O4SiSr2 [Imma, orthorhombic] (for T = 300 K) was studied in ML-r2SCAN meta-GGA, where its lattice thermal conductivity at a grain size of 100 nm equals 1.81 W m-1 K-1. Ag3As3Ba2Ca [P31c, trigonal] (for T = 300 K) was studied in ML-r2SCAN meta-GGA, where its lattice thermal conductivity at a grain size of 100 nm equals 1.12 W m-1 K-1.